Machine-learning estimates, not calculations

crystal & space group & system & theory & remark & result \\
\hline
Ga2O3 & - & -3 state of La_Ga bound to a nearest-neighbour Ga vacancy, β-phase & surrogate r2SCAN & - & rate-limiting migration barrier 2.33 eV \\
InGaZnO4 & P2/m & complex of F substituting for O and Nb replacing a Zn atom, an ordered alloy & ML-estimated HSE06 & - & binding energy for E_F pinned at mid-gap -1.02 eV \\
2H-MoS2 & - & nickel interstitial beside an iron atom at an interstitial site & ML-predicted HSE06 & - & equilibrium binding energy at the conduction band's bottom 0.19 eV \\
wurtzite ZnO & P63mc & complex of gallium substituting for zinc and molybdenum on the zinc site & ML-predicted HSE06 & shallow levels aren't counted & energy of the +4/+3 transition above the valence band top 0.43 eV \\